Estimated by a model fitted to DFT

La2O3 in P-3m1, Ag in interstitial configuration carrying total charge +2, hexagonal by ML-predicted HSE06 -> rate-limiting migration barrier 1.03 eV
2H-AlN, Nb_Al-O_i pair by ML-predicted HSE06 -> energy released by the reaction Nb_Al(+2) + O_i(-2) → Nb_Al–O_i(0) 3.2 eV
diamond cubic Si, N on Si's site next to interstitial Cr by surrogate HSE06 -> binding energy evaluated at the conduction band's bottom 1.89 eV
wurtzite GaN, interstitial Ag, q = +1 by surrogate r2SCAN -> rate-limiting migration barrier 0.78 eV
baddeleyite-type HfO2, Al on Hf's site next to interstitial Cu by ML-predicted HSE06 (remark: shallow levels aren't counted) -> transition level above valence band (0/-2) 5.15 eV
rock-salt MgO, Sb on Mg's site next to interstitial Mn by surrogate HSE06 -> association energy for Sb_Mg(+2) + Mn_i(+2) → Sb_Mg–Mn_i(+4) -1.2 eV
α-quartz SiO2, Ba on Si's site next to Hf on Si's site by surrogate HSE06 -> neutral complex dissociation energy 1.18 eV
C in Fd-3m, nearest-neighbour configuration of the Mg-on-C substitution and a single Ga atom replacing C by estimated HSE06 -> binding energy at E_F = the conduction band's bottom -1.68 eV